At the ML-DFT-HSE06 level, Ac$_{2}$Ca$_{2}$Se$_{5}$ (C2/m, #12) shows an electronic dielectric constant of 5.41.
According to ML-DFT-r2SCAN, the (110) ZnCu$_{4}$Ti surface (F-43m, #216) has a surface energy γ of 1.91 J/m^2.
According to ML-r2SCAN+rVV10 with HSE06 band edges, Zn (0001)/NaTaO$_{3}$ (001) has an electron barrier height of 0.13 eV.
At the ML-DFT-r2SCAN level, the (40-1) Cd$_{2}$Ge$_{2}$SbP$_{3}$ surface (C2, #5) shows a surface energy γ of 0.63 J/m^2.
According to ML-r2SCAN+rVV10, Al$_{3}$LaTe$_{6}$ (P2$_{1}$/c, #14) has an estimated band gap of 1.64 eV.
At the ML-r2SCAN with HSE06's shift level, non-crystalline Ti$_{26.2}$Sc$_{4.1}$Zr$_{3.7}$O$_{66}$ (remark: a learned potential made the glass; this method failed a lab check) shows an estimated optical band gap (Tauc) of 4.10 eV.
At the ML-r2SCAN+rVV10 level, RuAl (110)/AlF$_{3}$ (10−10) (remark: this method failed a lab check) shows an ideal work of separation of 0.30 J/m^2.
According to ML-HSE06 + SOC, the interface of Ga$_{0.4375}$Al$_{0.5625}$P with GaAs (substrate: InP(110)) (remark: this method failed a lab check) has a conduction band offset E$_{c}$(GaAs) − E$_{c}$(Al$_{0.5625}$Ga$_{0.4375}$P) of -0.31 eV.
At the ML-r2SCAN+U level, W$_{3}$V$_{2}$O$_{14}$ (P2$_{1}$/c, #14) (remark: without LO-TO splitting) shows a highest-frequency Γ mode without LO–TO splitting of 1092 cm^-1.
At the ML-r2SCAN+rVV10 with HSE06 band edges level, the trigonal Se (10-10)/cubic GaAs (110) heterojunction shows a valence band offset E$_{v}$(Se) − E$_{v}$(GaAs) of -0.27 eV.
According to an ML model of a dielectric-dependent hybrid + SOC, the interface of β-Ga$_{1.75}$In$_{0.25}$O$_{3}$ with β-Ga$_{0.75}$Al$_{1.25}$O$_{3}$ (substrate: β-AlIn$_{0.25}$Ga$_{0.75}$O$_{3}$(−201)) (remark: this method failed a lab check) has a conduction band offset E$_{c}$(β-Al$_{1.25}$Ga$_{0.75}$O$_{3}$) − E$_{c}$(β-In$_{0.25}$Ga$_{1.75}$O$_{3}$) of 1.09 eV.
According to ML-DD-RSH-CAM, a chlorine dopant on a selenium site in Nb$_{2}$Se$_{9}$ (P-1, #2) (remark: further charges may be stable) has an E(0/−1) - E$_{VBM}$ of 0.64 eV.